| crystal | symmetry | method | refractive index extrapolated to infinite wavelength |
|---|---|---|---|
| Rb2VSe3 | P-1 | ML-r²SCAN+rVV10 shifted to the HSE06 gap | 2.18 |
| LiAgBi2S3F2 | P321, no. 150 | ML-r²SCAN shifted to the HSE06 gap | 2.85 |
| weberite Na2NiCrF7 | - | ML-r²SCAN+U shifted to the HSE06 gap | 1.464 |
| AgBe2F5 | C2/c | ML-r²SCAN shifted to the HSE06 gap with spin–orbit coupling | 1.437 |
| Rb2CaSb3F13 | P-1 | ML-r²SCAN shifted to the HSE06 gap | 1.587 |
| Sr2Bi2Se2S3 | C2/m, no. 12 | ML-r²SCAN shifted to the HSE06 gap with spin–orbit coupling | 3.11 |
| Pb3O2(SeO4) | Cmcm, no. 63 | ML-r²SCAN+rVV10 shifted to the HSE06 gap | 2.09 |
| CaCo2(PO4)2F2 | P-1, no. 2 | ML-r²SCAN+U shifted to the HSE06 gap | 1.93 |
| K2Ca2VCuS10 | P-1, no. 2 | ML-r²SCAN+rVV10 shifted to the HSE06 gap | 2.34 |
| BaSnAs2 | I-42d | ML-r²SCAN+rVV10 shifted to the HSE06 gap | 3.30 |
| niobium thallium gold sulfide (Nb2TlAu3S11) | P-3m1, no. 164 | ML-r²SCAN+rVV10 shifted to the HSE06 gap | 3.34 |
| Na2Mn3Tl2ZnBr12 | Cm, no. 8 | ML-r²SCAN+rVV10 shifted to the HSE06 gap | 2.00 |
| zinc platinum oxide (Zn2PtO3) | Cc, no. 9 | ML-r²SCAN+U shifted to the HSE06 gap | 2.37 |
| Rb2LiTl2GaSb2F12 | Fm-3m, no. 225 | ML-r²SCAN shifted to the HSE06 gap | 1.75 |
| Li2Zn3F8 | C2/m | ML-r²SCAN+U shifted to the HSE06 gap | 1.440 |
| strontium peroxide | I4/mmm, no. 139 | ML-r²SCAN shifted to the HSE06 gap | 1.73 |